Estimates for ideal, clean interfaces

According to estimated r2SCAN+rVV10, P4/mmm K2PdCl4(201) on P42/nmc ZrO2(100) has a work of separation of 0.55 J/m².
According to estimated r2SCAN+rVV10, a film of RuO2(110) (P42/mnm) on CsHgF3(100) (Pm-3m) (remark: this method failed a lab check: work of separation) has a work of separation of 1.33 J/m².
According to estimated r2SCAN+rVV10, Cmc21 Rb2Se3(010) on Pm-3m CsPbCl3(100) has a work of separation of 0.54 J/m².
At the estimated r2SCAN+rVV10 level, a film of V8N(100) (P42/mnm) on PdAs2(110) (Pa-3) shows a work of separation of 3.88 J/m².
According to estimated r2SCAN+rVV10, P-31m Ta2N(10-10) on Pnma BaCl2(001) (remark: this method failed a lab check: work of separation) has a work of separation of 0.84 J/m².
At the estimated r2SCAN+rVV10 level, Fm-3m NdSe(100) on P21/c TlAsS2(001) (remark: this method failed a lab check: work of separation) shows a work of separation of 1.1 J/m².
At the estimated r2SCAN+rVV10 level, Ama2 Sr2SnS4(010) on P21/c La2SiO5(10-1) shows a work of separation of 0.93 J/m².
According to estimated r2SCAN+rVV10, a film of Co2AlSi2(0001) (P-3m1) on Pt2Si(112) (I4/mmm) has a work of separation of 2.73 J/m².
According to estimated r2SCAN+rVV10, TiN(001) on ZnGa2O4(001) (spinel structure) (remark: this method failed a lab check: a work of adhesion's change between two substrates) has a work of separation of 2.11 J/m².
At the estimated r2SCAN+rVV10 level, Mg(0001)/CaF2(110) (remark: this method failed a lab check: a work of adhesion's change between two substrates) shows a work of separation of 0.46 J/m².
According to estimated r2SCAN+rVV10, a film of AlB2(10-11) (P6/mmm) on Ti6O(0001) (P-31c) has a work of separation of 4.68 J/m².
At the estimated r2SCAN+rVV10 level, Cmcm Pd3Te2(010) on F-43m AlP(110) (remark: this method failed a lab check: work of separation) shows a work of separation of 1.12 J/m².